Task: estimate the ML-r2SCAN meta-GGA result for Mg3SnO5 (P-6).
Answer: predicted E_gap 2.2 eV

Q: What does ML-RPBE give for a (110) slab of Cu2LaZn (Fm-3m)?
A: The energy of hydrogen adsorption with the revised Perdew–Burke–Ernzerhof (RPBE) functional is -0.5 eV.

Q: What does ML-HSE06 with spin–orbit coupling give for the Si0.25Ge0.75/Si0.9375Sn0.0625 interface (substrate: Si(001)) (remark: this method failed a lab check)?
A: The conduction band step from Si0.25Ge0.75 to Si0.9375Sn0.0625 is -0.3 eV.

Task: estimate the ML-r2SCAN meta-GGA result for Ba2Mg2CuP3 (P63/mmc).
Answer: K0 57 GPa

Task: estimate the ML-HSE06 hybrid DFT result for orthorhombic potassium perchlorate.
Answer: predicted E_gap 8.2 eV

Q: What does an ML model of a dielectric-dependent hybrid with spin–orbit coupling give for the PbTiO3/LaScO3 interface (substrate: K0.5Ag0.5Ta0.75Sb0.25O3(001)) (remark: this method failed a lab check)?
A: The conduction band step from PbTiO3 to LaScO3 is 2.8 eV.

Task: estimate the ML-r²SCAN with HSE06's shift result for amorphous AlBOxNy (Al:B = 60:40, O:N = 92:8) (remark: a learned potential made the glass; this method failed a lab check).
Answer: predicted Tauc band gap 6.0 eV

Q: What does ML-DFT (PBEsol) give for the (001) surface of NbV4Ni4P4 (I4/m)?
A: The E_surf is 2.5 J/m^2.